cubic RuAl(110) deposited on orthorhombic AlInN2(100) [wurtzite (11-20)] by ML-r2SCAN+rVV10 with HSE06 band edges (remark: this method failed a lab check) -> electron barrier 0.66 eV
rhombohedral Bi(01-12) deposited on rhombohedral KLaS2(0001) by ML-r2SCAN+rVV10 with HSE06 band edges (remark: this method failed a lab check) -> electron barrier 2.96 eV
tetragonal NbP(001) deposited on α-SnWO4(010) by ML-r2SCAN+rVV10 with HSE06 band edges (remark: this method failed a lab check) -> electron barrier 0.11 eV
I4/mmm TaNi2(001) on Fm-3m Na2S(110), fit 3 by ML-r2SCAN+rVV10 with HSE06 band edges (remark: this method failed a lab check) -> electron barrier 0.53 eV
Fm-3m Cu(111) on I41/amd TbPO4(110) by ML-r2SCAN+rVV10 with HSE06 band edges (remark: this method failed a lab check; 4f levels left out) -> electron barrier 3.29 eV
CrB-type TaB(010) deposited on tetragonal SrTiN2(001) by ML-r2SCAN+rVV10 with HSE06 band edges (remark: this method failed a lab check) -> electron barrier -0.17 eV
α-Ti3SiC2(0001) deposited on loellingite FeAs2(010) by ML-r2SCAN+rVV10 with HSE06 band edges (remark: this method failed a lab check) -> electron barrier 0.36 eV
cubic Sc3InN(100) deposited on rhombohedral AgScO2(01-12), coincidence cell 2 by ML-r2SCAN+rVV10 with HSE06 band edges (remark: this method failed a lab check) -> electron barrier 0.90 eV
P63/mmc Ti3Al(0001) on P63mc GaN(0001)B, fit 4 by ML-r2SCAN+rVV10 with HSE06 band edges (remark: this method failed a lab check) -> electron barrier 0.48 eV
cubic LaCd(110) deposited on wurtz-stannite Cu2CdSiS4(010) by ML-r2SCAN+rVV10 with HSE06 band edges (remark: this method failed a lab check) -> electron barrier 0.71 eV
VGe2(0001) [P6_222] deposited on rock-salt MgO(100) by ML-r2SCAN+rVV10 with HSE06 band edges (remark: this method failed a lab check) -> electron barrier 3.15 eV
cubic LuS(100) deposited on tetragonal BaTiO3(110) by ML-r2SCAN+rVV10 with HSE06 band edges (remark: this method failed a lab check) -> electron barrier 0.04 eV